Rough figures, taken from calculations and perturbed at random

1. wurtzite AlN (space group P63mc), Ca on Al's site next to interstitial H: approximate HSE (+1/0) thermodynamic transition level above the valence band edge 0.91 eV
2. Si2N2O (space group Cmc21), N vacancy: approximate HSE (remark: v_N can rearrange into a lower defect; at or just beyond a band edge in HSE06) (-2/-3) thermodynamic transition level above the valence band edge 6.66 eV
3. rhombohedral LaAlO3 (space group R-3c), calcium–fluorine complex (Ca_La–F_O): approximate HSE E_bind (Fermi level at the conduction band minimum, energy cost of separating the pair) 0.2 eV
4. tetragonal SrTiO3, vacancy–vacancy complex (V_Sr–V_Sr): approximate HSE (remark: sensitive to the host's soft mode; the perfect host can distort, which the reference lacks; v_Sr–v_Sr(-4) may not be converged) E_bind (V_Sr′′ + V_Sr′′ → (V_Sr–V_Sr)′′′′, energy cost of separating the pair) -0.46 eV
5. cubic Sc2O3 (space group Ia-3), nitrogen–silicon complex (N_O–Si_Sc): approximate HSE (remark: N_O–Si_Sc(+6) may not be converged; the host may rearrange around N_O–Si_Sc(+6)) E_bind (N_O^•••• + Si_Sc^• + h⁺ → (N_O–Si_Sc)^••••••, energy cost of separating the pair) 0.8 eV
6. bixbyite In2O3, carbon–tungsten complex (C_O–W_In): approximate HSE (remark: a level of C_O–W_In may be missing) E_bind (C_O^•• + W_In^••• + 2 e⁻ → (C_O–W_In)^•••, energy cost of separating the pair) 1.27 eV
7. diamond cubic Si (space group Fd-3m), In on Si's site next to Pt on Si's site: approximate HSE E_bind (In_Si^× + Pt_Si^• → (In_Si–Pt_Si)^•, energy cost of separating the pair) 1.19 eV
8. monoclinic ZrO2 (space group P21/c), strontium–titanium complex (Sr_Zr–Ti_Zr): approximate HSE (-2/-3) thermodynamic transition level above the valence band edge 4.37 eV